Calculated results with some random noise added

{"formula": "HfO2", "sg": "Pca21", "case": "Sr on Hf's site next to a vacancy of O", "xc": "approximate HSE06", "binding energy at E_F = mid-gap [eV]": 2.07}